Approximate values: calculated results with some random noise added.

The short answer is that the approximate DFT-HSE06 trap level Et − Ev (5+/3+) for N on O's site next to a vacancy of O in HfO2 (Pca21) (remark: N_O–v_O(+5) may not be converged; a level of N_O–v_O may be missing) is about 0.92 eV.
In this work, the trap level Et − Ev (+/0) for Hf on Si's site next to Mg on Si's site in beta-Si3N4 (P63/m) (remark: the host may rearrange around Hf_Si–Mg_Si(+1)) at the approximate DFT-r2SCAN level is about 0.28 eV.
For the v_{B}–Si_{B} complex in h-BN (remark: v_B can rearrange into a lower defect), the binding energy Eb for (Si_{B}-v_{B})⁰ formed from Si_{B}⁺ + v_{B}⁻ (positive = bound) at the approximate PBE0 level of theory is about 1.8 eV.
Approximate r²SCAN with HSE06 band edges puts the ΦBn for AlN(000-1) with a ScRh3 overlayer (remark: this method failed its lab check) at about 0.81 eV.
The approximate DFT-HSE06 prediction for the binding energy Eb for neutral pair from neutral constituents (positive = bound) of the Y_{Al}–Hf_{Al} complex in corundum (Al2O3) is 0.79 eV.
With the approximate DFT-HSE06 functional, the binding energy Eb for neutral pair from neutral constituents (positive = bound) for a vacancy of O next to interstitial H in rutile GeO2 (P42/mnm) (remark: the atom fills the vacancy) works out to 1.7 eV.
At the approximate DFT-HSE06 level, the binding energy Eb for neutral pair from neutral constituents (positive = bound) for the O_{C}–Mg_{Si} complex in 4H-SiC (P63mc, hexagonal) is 6.50 eV.
Using approximate DFT-HSE06, we find that the binding energy Eb for (Mg_{Hf}-W_{Hf})⁻ formed from Mg_{Hf}²⁻ + W_{Hf}⁺ (positive = bound) for the W_{Hf}–Mg_{Hf} complex in ordered Hf0.5Zr0.5O2 (Pc, monoclinic, an ordered alloy) is about 0.53 eV.
Approximate DFT-HSE06 binding energy Eb for neutral pair from neutral constituents (positive = bound) for the P_{C}–Cl_{C} complex in 4H-SiC (P63mc, hexagonal): 0.81 eV.
The approximate DFT-HSE06 prediction for the trap level Et − Ev (2+/0) of the H_{i}–Al_{Mg} complex in rock-salt MgO is about 4.7 eV.
Going by approximate r²SCAN with HSE06 band edges, the ΦBp for AlN(0001) with a HfIr3 overlayer (remark: this method failed its lab check) should be 2.42 eV.
